Machine-learning estimates, not calculations

| Compound | Space group | Case | Theory | Result |
|---|---|---|---|---|
| monoclinic zirconium(IV) oxide | - | Au diffusing interstitially, doubly positive | surrogate r2SCAN | migration barrier 3.17 eV |
| o-hafnium(IV) oxide | Pca2₁, No. 29 | vacancy-P pair (v_O–P_O) | estimated HSE06 | binding energy of the complex (isolated defects minus complex) for EF = Ev + Eg/2 1.55 eV |
| HfZrO₄ (hafnium zirconate) | Pc, No. 7 | Be-Ba pair (Be_Hf–Ba_Zr), alloy in an ordered configuration | ML-HSE06 | binding energy of the complex (isolated defects minus complex) for (Ba_Zr-Be_Hf)⁴⁻ formed from Ba_Zr²⁻ + Be_Hf²⁻ 0.28 eV |
| monoclinic gallium sesquioxide | - | H-Sr pair (Hᵢ–Sr_Ga) | ML-estimated HSE06 | binding energy of the complex (isolated defects minus complex) for (Sr_Ga-Hᵢ)⁺ formed from Sr_Ga⁰ + Hᵢ⁺ 0.47 eV |
| 4H-carborundum | - | O-Fe pair (O_C–Fe_C) | estimated HSE06 | binding energy of the complex (isolated defects minus complex) for neutral pair from neutral constituents 2.08 eV |
| diamond-cubic germanium | Fd3̄m, No. 227 | N-F pair (Nᵢ–Fᵢ) | ML-HSE06 | binding energy of the complex (isolated defects minus complex) for neutral pair from neutral constituents 1.59 eV |
| bixbyite scandium sesquioxide | - | migration of the Hf_Sc–v_Sc pair, doubly negative | ML-r2SCAN | migration barrier 3.22 eV |
| diamond cubic Si | Fd-3m | vacancy of Si next to interstitial Cu | ML-estimated HSE06 | binding energy of the complex (isolated defects minus complex) for (v_Si-Cuᵢ)⁺ formed from v_Si⁰ + Cuᵢ⁺ 1.22 eV |
| wurtzite aluminium nitride | - | Hf diffusing interstitially, net charge +4 | ML-predicted r2SCAN | migration barrier 1.86 eV |
| α-aluminum(III) oxide | R3̄c, No. 167 | Fe-C pair (Fe_Al–C_O) | estimated HSE06 | binding energy of the complex (isolated defects minus complex) for n-type limit, EF = Ec -0.87 eV |
| wurtzite gallium mononitride | P6₃mc, No. 186 | vacancy-P pair (v_N–P_Ga) | estimated HSE06 | binding energy of the complex (isolated defects minus complex) for (P_Ga-v_N)⁰ formed from P_Ga⁰ + v_N⁰ 1.98 eV |
| zinc blende gallium monoarsenide | - | Pd diffusing interstitially, net charge 0 | estimated r2SCAN | migration barrier 0.32 eV |